Surrogate-model predictions

Formula & Symmetry & Case & Functional & Result \\
\hline
monoclinic zirconium oxide & - & W–Ta defect pair (W$_{\mathrm{Zr}}$–Ta$_{\mathrm{Zr}}$) & ML-HSE06 & binding energy E$_{b}$ ((Ta$_{\mathrm{Zr}}$-W$_{\mathrm{Zr}}$)$^{-}$ from Ta$_{\mathrm{Zr}}^{0}$ + W$_{\mathrm{Zr}}^{-}$, positive = bound) 0.15 eV \\
sinoite (disilicon dinitride oxide) & - & Sn–As defect pair (Sn$_{\mathrm{Si}}$–As$_{\mathrm{O}}$) & ML-predicted HSE06 & binding energy E$_{b}$ ((As$_{\mathrm{O}}$-Sn$_{\mathrm{Si}}$)$^{+}$ from As$_{\mathrm{O}}^{+}$ + Sn$_{\mathrm{Si}}^{0}$, positive = bound) 0.59 eV \\
β-Ga2O3 & C2/m & C on Ga's site next to In on Ga's site & estimated HSE06 & binding energy E$_{b}$ ((C$_{\mathrm{Ga}}$-In$_{\mathrm{Ga}}$)$^{2+}$ from C$_{\mathrm{Ga}}^{2+}$ + In$_{\mathrm{Ga}}^{0}$, positive = bound) 0.21 eV \\
4H-carborundum & - & Fe–Ge defect pair (Fe$_{\mathrm{i}}$–Ge$_{\mathrm{Si}}$) & ML-predicted HSE06 & binding energy E$_{b}$ ((Ge$_{\mathrm{Si}}$-Fe$_{\mathrm{i}}$)$^{+}$ from Ge$_{\mathrm{Si}}^{0}$ + Fe$_{\mathrm{i}}^{+}$, positive = bound) -0.06 eV \\
m-hafnium dioxide & - & N–Ca defect pair (N$_{\mathrm{i}}$–Ca$_{\mathrm{Hf}}$) & estimated HSE06 & binding energy E$_{b}$ (E$_{F}$ at the CBM, positive = bound) -0.92 eV \\
zinc blende SiGe & - & Mg–Ga defect pair (Mg$_{\mathrm{Si}}$–Ga$_{\mathrm{Si}}$), alloy in an ordered configuration & ML-HSE06 & binding energy E$_{b}$ ((Ga$_{\mathrm{Si}}$-Mg$_{\mathrm{Si}}$)$^{3-}$ from Ga$_{\mathrm{Si}}^{-}$ + Mg$_{\mathrm{Si}}^{2-}$, positive = bound) -0.63 eV \\
wurtzite gallium(III) nitride & P6$_{3}$mc & Ga–Hf defect pair (Ga$_{\mathrm{i}}$–Hf$_{\mathrm{Ga}}$) & estimated HSE06 & binding energy E$_{b}$ (neutral defects, positive = bound) 0.65 eV \\
wurtzite AlN & P63mc & vacancy of N next to interstitial K & surrogate HSE06 & binding energy E$_{b}$ (E$_{F}$ at midgap, positive = bound) -0.02 eV \\
indium gallium zinc oxide (InGaZnO$_{4}$) & P2/m & vacancy–Ca defect pair (V$_{\mathrm{Ga}}$–Ca$_{\mathrm{In}}$), alloy in an ordered configuration & surrogate HSE06 & binding energy E$_{b}$ ((Ca$_{\mathrm{In}}$-V$_{\mathrm{Ga}}$)$^{+}$ from Ca$_{\mathrm{In}}^{+}$ + V$_{\mathrm{Ga}}^{0}$, positive = bound) 1.38 eV \\
diamond cubic elemental silicon & - & H–Ag defect pair (H$_{\mathrm{Si}}$–Ag$_{\mathrm{Si}}$) & surrogate HSE06 & binding energy E$_{b}$ (neutral defects, positive = bound) 1.96 eV \\
alpha-quartz silicon dioxide & - & K–F defect pair (K$_{\mathrm{i}}$–F$_{\mathrm{O}}$) & ML-predicted HSE06 & binding energy E$_{b}$ (neutral defects, positive = bound) 4.34 eV \\
HfZrO4 & Pc & F on O's site next to interstitial F, an ordered alloy & ML-HSE06 & binding energy E$_{b}$ (neutral defects, positive = bound) 4.6 eV \\
zinc blende gallium(III) antimonide & - & Cu–C defect pair (Cu$_{\mathrm{i}}$–C$_{\mathrm{Ga}}$) & surrogate HSE06 & binding energy E$_{b}$ ((C$_{\mathrm{Ga}}$-Cu$_{\mathrm{i}}$)$^{2+}$ from C$_{\mathrm{Ga}}^{+}$ + Cu$_{\mathrm{i}}^{+}$, positive = bound) -0.05 eV \\
rutile stannic oxide & P4$_{2}$/mnm & H–Hf defect pair (H$_{\mathrm{i}}$–Hf$_{\mathrm{Sn}}$) & surrogate HSE06 & binding energy E$_{b}$ ((Hf$_{\mathrm{Sn}}$-H$_{\mathrm{i}}$)$^{+}$ from Hf$_{\mathrm{Sn}}^{0}$ + H$_{\mathrm{i}}^{+}$, positive = bound) 0.15 eV \\
cuprite (dicopper oxide) & - & C–Sr defect pair (C$_{\mathrm{i}}$–Sr$_{\mathrm{Cu}}$) & ML-predicted HSE06 & binding energy E$_{b}$ ((Sr$_{\mathrm{Cu}}$-C$_{\mathrm{i}}$)$^{0}$ from Sr$_{\mathrm{Cu}}^{+}$ + C$_{\mathrm{i}}^{-}$, positive = bound) 1.17 eV \\
bixbyite indium sesquioxide & - & Zr–Be defect pair (Zr$_{\mathrm{In}}$–Be$_{\mathrm{In}}$) & surrogate HSE06 & binding energy E$_{b}$ (E$_{F}$ at midgap, positive = bound) 0.52 eV \\
cubic yttrium(III) oxide & - & Zr–As defect pair (Zr$_{\mathrm{Y}}$–As$_{\mathrm{O}}$) & ML-predicted HSE06 & binding energy E$_{b}$ (E$_{F}$ at the CBM, positive = bound) 0.6 eV \\
α-aluminium oxide & - & Fe–C defect pair (Fe$_{\mathrm{Al}}$–C$_{\mathrm{Al}}$) & ML-estimated HSE06 & binding energy E$_{b}$ ((C$_{\mathrm{Al}}$-Fe$_{\mathrm{Al}}$)$^{3+}$ from C$_{\mathrm{Al}}^{2+}$ + Fe$_{\mathrm{Al}}^{+}$, positive = bound) 0.14 eV \\
bixbyite scandium(III) oxide & - & C–Ta defect pair (C$_{\mathrm{i}}$–Ta$_{\mathrm{Sc}}$) & ML-predicted HSE06 & binding energy E$_{b}$ ((Ta$_{\mathrm{Sc}}$-C$_{\mathrm{i}}$)$^{4+}$ from Ta$_{\mathrm{Sc}}^{2+}$ + C$_{\mathrm{i}}^{2+}$, positive = bound) -0.7 eV \\
hexagonal lanthanum(III) oxide & - & W–S defect pair (W$_{\mathrm{La}}$–S$_{\mathrm{O}}$) & estimated HSE06 & binding energy E$_{b}$ ((S$_{\mathrm{O}}$-W$_{\mathrm{La}}$)$^{7+}$ from S$_{\mathrm{O}}^{4+}$ + W$_{\mathrm{La}}^{3+}$, positive = bound) -0.75 eV \\
zincite (zinc(II) oxide) & - & Te–Ge defect pair (Te$_{\mathrm{O}}$–Ge$_{\mathrm{Zn}}$) & ML-predicted HSE06 & binding energy E$_{b}$ (neutral defects, positive = bound) 0.37 eV \\
α-SnO & P4/nmm & C on O's site next to Sc on Sn's site & ML-HSE06 & binding energy E$_{b}$ ((C$_{\mathrm{O}}$-Sc$_{\mathrm{Sn}}$)$^{4+}$ from C$_{\mathrm{O}}^{4+}$ + Sc$_{\mathrm{Sn}}^{-}$ + h⁺, positive = bound) 1.85 eV \\
zinc-blende GaAs & F-43m & Li on Ga's site next to interstitial Mn & ML-HSE06 & binding energy E$_{b}$ ((Li$_{\mathrm{Ga}}$-Mn$_{\mathrm{i}}$)$^{0}$ from Li$_{\mathrm{Ga}}^{2-}$ + Mn$_{\mathrm{i}}^{2+}$, positive = bound) 1.81 eV \\
calcium difluoride (CaF$_{2}$) & Fm-3m & Cr–Mn defect pair (Cr$_{\mathrm{i}}$–Mn$_{\mathrm{Ca}}$) & ML-estimated HSE06 & binding energy E$_{b}$ (E$_{F}$ at the CBM, positive = bound) 0.6 eV \\